Estimated by a model fitted to DFT

1. tetragonal SnO, Pdᵢ diffusion, q=0: surrogate r2SCAN migration barrier 0.7 eV
2. 3C-SiC, Hfᵢ diffusion, q=+1: estimated r2SCAN migration barrier 1.83 eV